| Crystal | Method | Remark | Electron barrier from the first layer into the second [eV] |
|---|---|---|---|
| β-Al0.25In0.25Ga1.5O3–β-AlGaO3 heterointerface (substrate: β-AlGaO3(010)) | an ML model of a dielectric-dependent hybrid with spin–orbit coupling | this method failed a lab check | 1.22 |
| KTaO3–YIn0.75Lu0.25O3 heterointerface (substrate: KTa0.75Nb0.25O3(001)) | an ML model of a dielectric-dependent hybrid with spin–orbit coupling | this method failed a lab check | 1.69 |
| BiInS3–KTa0.25Nb0.75O3 heterointerface (substrate: Y0.5Bi0.5Ga0.75Lu0.25O3(001)) | an ML model of a dielectric-dependent hybrid with spin–orbit coupling | this method failed a lab check | -0.40 |
| BiGaO3–SrTi0.75Ge0.25O3 heterointerface (substrate: Ba0.5Pb0.5TiO3(001)) | an ML model of a dielectric-dependent hybrid with spin–orbit coupling | this method failed a lab check | -0.24 |
| SrHfO3–KTa0.5Nb0.5O3 heterointerface (substrate: BaZrO3(001)) | an ML model of a dielectric-dependent hybrid with spin–orbit coupling | this method failed a lab check | -2.74 |
| β-Al0.5Ga1.5O3/β-Al0.5In0.25Ga1.25O3 on β-Al0.25Ga1.75O3(010) | an ML model of a dielectric-dependent hybrid with spin–orbit coupling | this method failed a lab check | -0.28 |
| K0.5Na0.5TaO3–CaSn0.25Ti0.75O3 heterointerface (substrate: KTaO3(001)) | an ML model of a dielectric-dependent hybrid with spin–orbit coupling | this method failed a lab check | 0.16 |
| β-Al0.75Ga1.25O3/β-Al0.75In0.5Ga0.75O3 on β-Al1.25Ga0.75O3(010) | an ML model of a dielectric-dependent hybrid with spin–orbit coupling | this method failed a lab check | -0.99 |
| SrHfO3–SrHf0.25Sn0.75O3 heterointerface (substrate: KTa0.5Nb0.5O3(001)) | an ML model of a dielectric-dependent hybrid with spin–orbit coupling | this method failed a lab check | -1.06 |
| β-Al0.75Ga1.25O3–β-Al1.5In0.25Ga0.25O3 heterointerface (substrate: β-Al1.5In0.5O3(001)) | an ML model of a dielectric-dependent hybrid with spin–orbit coupling | this method failed a lab check | 0.23 |
| SrSnO3–La0.5Y0.5Sc0.75In0.25O3 heterointerface (substrate: LaScO3(001)) | an ML model of a dielectric-dependent hybrid with spin–orbit coupling | this method failed a lab check | 2.78 |
| NaTaO3–AgTa0.25Sb0.75O3 heterointerface (substrate: Ba0.5Sr0.5TiO3(001)) | an ML model of a dielectric-dependent hybrid with spin–orbit coupling | this method failed a lab check | -1.37 |
| β-In0.25Ga1.75O3/β-Al1.5In0.5O3 on β-AlIn0.25Ga0.75O3(−201) | an ML model of a dielectric-dependent hybrid with spin–orbit coupling | this method failed a lab check | 1.04 |
| β-Al0.25In0.25Ga1.5O3–β-AlIn0.25Ga0.75O3 heterointerface (substrate: β-Sc2O3(−201)) | an ML model of a dielectric-dependent hybrid with spin–orbit coupling | this method failed a lab check | 0.55 |
| Ba0.5Pb0.5Zr0.5Ti0.5O3/K0.5Ag0.5NbO3 on Y0.5Bi0.5Al0.25Sc0.75O3(001) | an ML model of a dielectric-dependent hybrid with spin–orbit coupling | this method failed a lab check | -1.09 |
| β-Al1.5In0.25Ga0.25O3–β-AlGaO3 heterointerface (substrate: β-Al1.5In0.5O3(010)) | an ML model of a dielectric-dependent hybrid with spin–orbit coupling | this method failed a lab check | 0.14 |
| Ba0.5Sr0.5HfO3/LaAl0.25Lu0.75O3 on BaSn0.25Ti0.75O3(001) | an ML model of a dielectric-dependent hybrid with spin–orbit coupling | this method failed a lab check | 1.34 |
| β-Al1.25Ga0.75O3–β-Al0.75Ga1.25O3 heterointerface (substrate: β-Ga2O3(001)) | an ML model of a dielectric-dependent hybrid with spin–orbit coupling | this method failed a lab check | -0.47 |
| KNbO3/SrZrO3 on BaTiO3(001) | an ML model of a dielectric-dependent hybrid with spin–orbit coupling | this method failed a lab check | 2.55 |
| K0.5Ag0.5Ta0.75Nb0.25O3–BaZrO3 heterointerface (substrate: SrTiO3(001)) | an ML model of a dielectric-dependent hybrid with spin–orbit coupling | this method failed a lab check | 1.50 |
| SrTi0.75Ge0.25O3/K0.5Na0.5NbO3 on K0.5Ag0.5Ta0.75Sb0.25O3(001) | an ML model of a dielectric-dependent hybrid with spin–orbit coupling | this method failed a lab check | -0.63 |
| PbTiO3–La0.5Bi0.5ScO3 heterointerface (substrate: SrZrO3(001)) | an ML model of a dielectric-dependent hybrid with spin–orbit coupling | this method failed a lab check | 1.14 |
| β-In0.25Ga1.75O3/β-Al0.5In0.5GaO3 on β-Al0.75Ga1.25O3(010) | an ML model of a dielectric-dependent hybrid with spin–orbit coupling | this method failed a lab check | 0.10 |
| Ba0.5Sr0.5HfO3–LaScO3 heterointerface (substrate: KNb0.75Sb0.25O3(001)) | an ML model of a dielectric-dependent hybrid with spin–orbit coupling | this method failed a lab check | 0.74 |
| Ca0.5Pb0.5HfO3–SrZr0.75Hf0.25O3 heterointerface (substrate: KNbO3(001)) | an ML model of a dielectric-dependent hybrid with spin–orbit coupling | this method failed a lab check | 0.09 |
| NaTa0.75Sb0.25O3–LaGa0.5Sc0.5O3 heterointerface (substrate: NdScO3(001)) | an ML model of a dielectric-dependent hybrid with spin–orbit coupling | this method failed a lab check | 2.43 |
| β-Al0.25In0.5Ga1.25O3–β-Al0.25Ga1.75O3 heterointerface (substrate: β-Ga2O3(−201)) | an ML model of a dielectric-dependent hybrid with spin–orbit coupling | this method failed a lab check | 0.22 |
| BaHf0.25Ti0.75O3–SrHfO3 heterointerface (substrate: GdScO3(001)) | an ML model of a dielectric-dependent hybrid with spin–orbit coupling | this method failed a lab check | 2.38 |
| SrZrO3–PbHfO3 heterointerface (substrate: CaZr0.5Sn0.5O3(001)) | an ML model of a dielectric-dependent hybrid with spin–orbit coupling | this method failed a lab check | -1.36 |
| AgNbO3–SrHf0.5Ti0.5O3 heterointerface (substrate: KTaO3(001)) | an ML model of a dielectric-dependent hybrid with spin–orbit coupling | this method failed a lab check | 1.51 |
| Ba0.5Sr0.5TiO3–AgNbO3 heterointerface (substrate: KTaO3(001)) | an ML model of a dielectric-dependent hybrid with spin–orbit coupling | this method failed a lab check | -0.49 |
| LaAl0.25In0.75O3–La0.5Bi0.5ScO3 heterointerface (substrate: KTa0.25Nb0.75O3(001)) | an ML model of a dielectric-dependent hybrid with spin–orbit coupling | this method failed a lab check | -0.85 |